A fitted model's guesses for possibly hypothetical materials (not first-principles results).

Mg2MnPd4Sb (R-3m) by ML-r²SCAN → ρλ product along the best axis 15 ×10⁻¹⁶ Ω m²
InAg2Ga8 (C2/m) by ML-r²SCAN → ρλ product along the best axis 12 ×10⁻¹⁶ Ω m²
TiHf2Ge (Cmcm) by ML-r²SCAN → ρλ product along the best axis 14 ×10⁻¹⁶ Ω m²
Mg8IrPd2 (Immm) by ML-r²SCAN → ρλ product along the best axis 12 ×10⁻¹⁶ Ω m²
CaMgHf2Ga2 (P-3m1) by ML-r²SCAN → ρλ product along the best axis 18 ×10⁻¹⁶ Ω m²
MoPtAlV (P4/nmm) by ML-r²SCAN → ρλ product along the best axis 13 ×10⁻¹⁶ Ω m²
ScTi2Cr3 (P-6m2) by ML-r²SCAN → ρλ product along the best axis 15 ×10⁻¹⁶ Ω m²
CaMoC4 (Pm) by ML-r²SCAN → ρλ product along the best axis 27 ×10⁻¹⁶ Ω m²
Sc3RhN (Pnma) by ML-r²SCAN → ρλ product along the best axis 16 ×10⁻¹⁶ Ω m²
Y3ZnSn2 (P4/mmm) by ML-r²SCAN → ρλ product along the best axis 19 ×10⁻¹⁶ Ω m²
TiZr4O (C2/c) by ML-r²SCAN → ρλ product along the best axis 21 ×10⁻¹⁶ Ω m²
Sr2MgSi3 (Fmmm) by ML-r²SCAN → ρλ product along the best axis 19 ×10⁻¹⁶ Ω m²
MgAl3Au (Cmcm) by ML-r²SCAN → ρλ product along the best axis 11 ×10⁻¹⁶ Ω m²
Ni5Si2B (I4/mcm) by ML-r²SCAN → ρλ product along the best axis 12 ×10⁻¹⁶ Ω m²
Y3Mg7Au4 (C2/m) by ML-r²SCAN → ρλ product along the best axis 12 ×10⁻¹⁶ Ω m²
InMg5Ge (P4/mmm) by ML-r²SCAN → ρλ product along the best axis 16 ×10⁻¹⁶ Ω m²
ZrPd5Ga2 (I4/mmm) by ML-r²SCAN → ρλ product along the best axis 19 ×10⁻¹⁶ Ω m²
Ba2Pt4Sn3Ga (C2/m) by ML-r²SCAN → ρλ product along the best axis 13 ×10⁻¹⁶ Ω m²
La2SbMnS2 (P-6m2) by ML-r²SCAN → ρλ product along the best axis 49 ×10⁻¹⁶ Ω m²
Sc5InGa2Pt10Au3 (R-3m) by ML-r²SCAN → ρλ product along the best axis 14 ×10⁻¹⁶ Ω m²
LaMg2Pd2Ga2 (R-3m) by ML-r²SCAN → ρλ product along the best axis 10 ×10⁻¹⁶ Ω m²
Y6As2P6IrRh3O6 (P2/m) by ML-r²SCAN → ρλ product along the best axis 22 ×10⁻¹⁶ Ω m²
Ca8Cu2In (C2/m) by ML-r²SCAN → ρλ product along the best axis 27 ×10⁻¹⁶ Ω m²
Ca2RhZn3Si4 (P-4m2) by ML-r²SCAN → ρλ product along the best axis 12 ×10⁻¹⁶ Ω m²